Within ML-r²SCAN+rVV10, amorphous B57Na32Hf11 oxide (remark: a learned potential made the glass) is found to have a gravimetric density of 3.12 g/cm³.
Within ML-DFT-HSE06, orthorhombic Ca2GeO4 in #64 is found to have an ε∞ of 3.48.
Ir in the Ru matrix (T = 400 K) was studied in ML-DFT-r2SCAN, where its GB segregation free energy equals -0.18 eV.
Within ML-DFT-r2SCAN, a film of Hf3Mo on a-HfO2 (remark: a learned potential made the glass; this method failed a lab check) is found to have an effective work function of 3.50 eV.
Ni3Ca on amorphous HfO2 was studied in ML-DFT-r2SCAN (remark: a learned potential made the glass; this method failed a lab check), where its effective work function equals 3.48 eV.
tetragonal LuAl3O6 in #137 was studied in ML-r²SCANh, where its total (electronic + ionic) dielectric constant equals 14.1.
Within ML-r²SCAN+rVV10 with HSE06 band edges, Re (0001) bonded to orthorhombic perovskite-type YAlO3 (010) is found to have an n-type Schottky barrier of 3.85 eV.
crystalline IrW on amorphous ZrO2 was studied in ML-DFT-r2SCAN (remark: a learned potential made the glass; this method failed a lab check), where its effective work function equals 4.37 eV.